Estimated by a model fitted to DFT

Crystal & Space group & Case & Functional & Hopping barrier for long-range diffusion [eV] \\
\hline
SiC & P63mc & Sn migration by the vacancy mechanism, 4H, on Si's site, paired with a vacancy of Si, charge -1 & ML-predicted HSE06 & 3.98 \\